Estimated by a model fitted to DFT

surrogate HSE06 predicts that a gallium atom at an interstitial site next to interstitial lithium in monoclinic Ga2O3 has a binding energy (positive if they attract) (Ga_i(+1) + Li_i(+1) → Ga_i–Li_i(+2)) of -0.13 eV. ML-HSE06 gives As on Zn's site next to Zn on Ga's site in InGaZnO4 in P2/m (an ordered alloy) a complex binding energy, As_Zn(+2) + Zn_Ga(-1) → As_Zn–Zn_Ga(+1) of 0.79 eV. ML-predicted HSE06 predicts that the nearest-neighbour configuration of Al substituting for Ga and substitutional Nb on the Ga site in hexagonal GaN has an energy lowering upon pairing, Al_Ga(0) + Nb_Ga(+2) → Al_Ga–Nb_Ga(+2) of 0 eV. ML-HSE06 gives the Ga_Si-Li_Si complex in α-quartz SiO2 in P3221 (remark: shallow levels aren't counted) a -2/-3 thermodynamic level (from VBM) of 4.68 eV.